Machine-learning estimates, not calculations

[ML-r2SCAN+rVV10] I4/mmm BaO2(110)/I-42d CuAlS2(101) junction: ideal work of separation (W_sep) = 0.73 J/m2
[ML-r2SCAN+rVV10] Pnma Ru2Si(010)/P63/mcm Ti5Si3(10-10) junction: ideal work of separation (W_sep) = 5.11 J/m2